Surrogate-model predictions

1. GaAs, +2 state of diffusing Hf interstitials, zinc-blende: estimated HSE06 migration energy 1.77 eV
2. 4H-SiC, Sb atom occupying a Si site paired with an extra, interstitial N atom: estimated HSE06 binding energy of the neutral pair 1.58 eV
3. rutile TiO2, missing O atom beside Te at an O site: surrogate HSE06 complex binding energy with E_F at the host's own trapped hole's level 0.21 eV
4. zircon, ZrSiO4, Mo on the Si sublattice next to a vacancy left by a missing Zr atom: ML-predicted HSE06 fixed-charge binding energy for Mo_Si(0) + v_Zr(-4) → Mo_Si–v_Zr(-4) 0.73 eV
5. bulk 2H-WS2, interstitial Hf atoms [+2]: ML-predicted r2SCAN migration enthalpy 1.53 eV
6. SiGe, ordered as zinc blende (the real alloy is random), substitutional Pd on the Si site paired with one Co atom in an interstitial position at nearest-neighbour distance: estimated HSE06 (remark: shallow levels aren't counted) ε(+1/0) referenced to the valence band edge 0.22 eV
7. wurtzite GaN, nearest-neighbor pair of an extra, interstitial C atom and substitutional Lu on the Ga sublattice: ML-predicted HSE06 binding energy (positive if they attract) (Fermi level at mid-gap) 0.33 eV
8. HfO2 [Pca21], Ni interstitial in the first coordination shell of the Na_Hf substitutional defect: ML-HSE06 complex binding energy, Na_Hf(-3) + Ni_i(+1) → Na_Hf–Ni_i(-2) 1.42 eV
9. α-Al2O3 [R-3c], complex of the Li-on-Al substitution and the Cd-on-Al substitution at nearest-neighbour separation: ML-estimated HSE06 (remark: shallow levels aren't counted) +1/0 ionization level above the VBM 0.65 eV
10. Cu2O [Pn-3m], N in interstitial configuration with charge -1, cuprite: ML-r2SCAN hopping barrier for long-range diffusion 0.95 eV
11. β-Ga2O3, Sn-on-Ga substitution and the Ni interstitial on neighbouring sites: estimated HSE06 binding energy of the +2 complex -0.54 eV
12. zinc-blende ZnS [F-43m], Mn replacing a Zn atom paired with a Mo atom occupying a Zn site: surrogate HSE06 equilibrium binding energy at mid-gap 0.35 eV
13. β-Si3N4 [P63/m], As substituting for Si next to a C atom at an interstitial site: ML-HSE06 (remark: shallow levels aren't counted) distance of the +2/+1 level below the conduction band 4.67 eV
14. bixbyite Y2O3, nearest-neighbour configuration of the Ta-on-Y substitution and an interstitial Be atom: ML-predicted HSE06 binding energy (positive if they attract) (Ta_Y(+2) + Be_i(+2) → Ta_Y–Be_i(+4)) -0.79 eV
15. w-AlN, nearest-neighbour pair of one Mn atom in an interstitial position and the Na interstitial: surrogate HSE06 pair binding energy (Mn_i(+1) + Na_i(+1) → Mn_i–Na_i(+2)) -0.22 eV
16. α-quartz SiO2 [P3221], Sb at a site normally held by Si next to Nb at a site normally held by Si: ML-predicted HSE06 binding energy of the -1 complex 1.02 eV